Formula  Symmetry  Theory  Bare conduction-electron plasma energy Ep [eV]
FeBeB  Cmcm  ML-r2SCAN  4.07
Y3Ga2Pd5RuAu  Cm  ML-r2SCAN  3.53
rhombohedral Ba2Ir2Pt  R-3m, no. 166  ML-r2SCAN+rVV10  3.59
orthorhombic Si3Au  Cmmm, no. 65  ML-r2SCAN  3.60